Properties predicted by machine learning for real and hypothetical materials.

RhNb3(AsO4)6 [#155] by ML-r²SCAN => static dielectric constant κ 12.2
Fe2(SO4)3 [#148] by ML-r2SCAN+U and HSE06 => static dielectric constant κ 9.0
HSr2B5O10 [P21/m] by ML-r²SCAN => static dielectric constant κ 7.9
MnTiO3 [#148] by ML-r2SCANh => static dielectric constant κ 22.1
Zn2Sc2O5 [P63/mmc] by ML-r2SCANh => static dielectric constant κ 14.6
CdAl2Te2Se2 [#1] by ML-r2SCAN and r2SCAN+rVV10 => static dielectric constant κ 9.2
MoIrO3 [#167] by ML-r2SCAN+U, with HSE06's ε∞ => static dielectric constant κ 14.3
VO(SO4) [#75] by ML-r2SCAN+U and HSE06 => static dielectric constant κ 7.6
InGaTe3 [#9] by ML-r2SCANh => static dielectric constant κ 12.3
Ag5(BI4)I4 [#82] by ML-r²SCAN => static dielectric constant κ 7.8
HgSnOSe2 [#19] by ML-r²SCAN => static dielectric constant κ 14.5
RbLi3PbO4 [P-1] by ML-r²SCAN => static dielectric constant κ 10.1
GeI2 [#166] by ML-r2SCAN and r2SCAN+rVV10 => static dielectric constant κ 37.4
B5Sr2O5(O2)2 [P-1] by ML-r²SCAN => static dielectric constant κ 6.8
TiNiO3 [#221] by ML-r2SCANh => static dielectric constant κ 87
La3NiInS7 [#173] by ML-r2SCAN and HSE06 => static dielectric constant κ 16.7